Task: estimate the ML-r²SCAN with HSE06 band edges result for a lithium-on-calcium substitution in titanite-type CaAlSiO4F (remark: further charges may be stable).
Answer: charge-state transition level (-/0) referenced to the VBM 1.6 eV

Q: What does ML-DD-RSH-CAM give for an aluminum-on-lead substitution in monoclinic Pb2TeO5 [#15] (remark: further charges may be stable)?
A: The charge-state transition level (-/0) referenced to the VBM is 3.2 eV.

Task: estimate the ML-r²SCAN with HSE06 band edges result for a lithium-on-cadmium substitution in monoclinic MgCdGe2AsP3 [#13] (remark: further charges may be stable).
Answer: charge-state transition level (-/0) referenced to the VBM 0.0 eV

Task: estimate the ML-HSE06 result for C on O's site in BaO [P63/mmc] (remark: further charges may be stable).
Answer: charge-state transition level (-/0) referenced to the VBM 2.7 eV

Q: What does ML-HSE06 give for a nitrogen self-interstitial in orthorhombic Zn2VN3 [#36] (remark: further charges may be stable)?
A: The charge-state transition level (-/0) referenced to the VBM is 2.0 eV.

Task: estimate the ML-r²SCAN with HSE06 band edges result for an oxygen vacancy in orthorhombic CaNiCo2O6 [#50] (remark: further charges may be stable).
Answer: charge-state transition level (-/0) referenced to the VBM 1.6 eV

Task: estimate the ML-r²SCAN+rVV10 with HSE06 band edges result for a rhodium-on-copper substitution in tetragonal Cu2InAlTe4 [#121] (remark: further charges may be stable).
Answer: charge-state transition level (-/0) referenced to the VBM 0.9 eV

Task: estimate the ML-HSE06 result for a tellurium self-interstitial in monoclinic Bi2Te2O5(TeO3)2 [#14] (remark: further charges may be stable).
Answer: charge-state transition level (-/0) referenced to the VBM 2.5 eV

Q: What does ML-HSE06 give for a lithium-on-zinc substitution in cubic Mg3ZnS4 [#215] (remark: further charges may be stable)?
A: The charge-state transition level (-/0) referenced to the VBM is 0.7 eV.

Task: estimate the ML-HSE06 result for a nitrogen-on-oxygen substitution in tetragonal Sr4CaO5 [#87] (remark: further charges may be stable).
Answer: charge-state transition level (-/0) referenced to the VBM 2.6 eV

Task: estimate the ML-HSE06 result for Cl on O's site in SrZn2(AsO4)2 [P21/c] (remark: further charges may be stable).
Answer: charge-state transition level (-/0) referenced to the VBM 3.3 eV

Task: estimate the ML-r²SCAN+rVV10 with HSE06 band edges result for a bismuth-on-selenium substitution in monoclinic GeSe2 (germanium(IV) selenide) [#14] (remark: further charges may be stable).
Answer: charge-state transition level (-/0) referenced to the VBM 1.5 eV

Task: estimate the ML-r²SCAN with HSE06 band edges result for a lithium-on-beryllium substitution in tetragonal Cu2BeSnSe4 [#82] (remark: further charges may be stable).
Answer: charge-state transition level (-/0) referenced to the VBM 0.0 eV

Task: estimate the ML-r²SCAN with HSE06 band edges result for Nb on Hf's site in Hf3O3N2 [Cm] (remark: further charges may be stable).
Answer: charge-state transition level (-/0) referenced to the VBM 3.5 eV

Task: estimate the ML-r²SCAN with HSE06 band edges result for a tellurium-on-chlorine substitution in rhombohedral KZn2(BO3)Cl2 [#155] (remark: further charges may be stable).
Answer: charge-state transition level (-/0) referenced to the VBM 3.2 eV

Q: What does ML-HSE06 give for Ge vacancy in Ti2Pt2GeSi [Pm] (remark: further charges may be stable)?
A: The charge-state transition level (-/0) referenced to the VBM is 0.8 eV.